Estimated by a model fitted to DFT

According to ML-predicted r2SCAN+rVV10, a rhombohedral LaAlO3(11-20)/SrS(100) stack has a W_sep of 0.62 J m-2.
According to ML-predicted r2SCAN+rVV10, a Mo(100)/TiAlN2(001) [rock salt (100)] stack has a W_sep of 3.19 J m-2.